None of the values below was calculated or measured; each is a machine-learned estimate of what the named method would yield. Some random noise has been added.

With surrogate DFT (r2SCAN), the relaxed adhesion energy (work per area to split the interface, minimized over which surface keeps the impurity) for the Rh(111)/lithium niobate-type LiNbO3(11-20) boundary decorated with an amount of C equivalent to 0.16 ML (remark: not checked against measurements) is 0.72 J/m2.
Checked the surrogate DFT (r2SCAN) segregation energy per dopant atom for interstitial Ti at the interface that Ge(111) forms with Pd5B2 (remark: an idealized interface) and got -2.10 eV.
The segregation energy per dopant atom obtained with surrogate DFT (r2SCAN) for one B atom in an interstitial position at the boundary between Si(111) and a film of Y (hcp) (remark: an idealized interface) is -4.6 eV.
System: the Ag(111)-on-Ta-terminated TaN(0001) (ε-TaN type) interface carrying Mg at 5.4 atoms per nm² (remark: not checked against measurements); functional: surrogate DFT (r2SCAN); impurity-modified work of separation: about 2.15 J/m2.
Surrogate DFT (r2SCAN) | La on Si(100) with one Pt atom in an interstitial position at the interface (remark: an idealized interface) | best-site segregation energy | -2.9 eV
Note that the surrogate hybrid DFT (HSE06) complex binding energy for neutral pair from neutral constituents (positive if bound) for the aluminum vacancy adjacent to a chromium-on-aluminum substitution in 2H-AlN is 2.0 eV.
Modelling Au at an interstitial site in the interfacial region of Nb6C5/Si(111) (remark: an idealized interface) with surrogate DFT (r2SCAN), one finds that the segregation energy is about -2.9 eV.
With the surrogate hybrid DFT (HSE06) functional, the E_bind (isolated defects minus complex) for neutral pair from neutral constituents for a Sr dopant on a Ti site next to a Sb dopant on a Ti site in anatase (titanium dioxide) works out to about 3.4 eV.
Note on the Au_i defect at the interface that Si(100) forms with YGe (remark: an idealized interface): segregation energy with surrogate DFT (r2SCAN) is -2.5 eV.
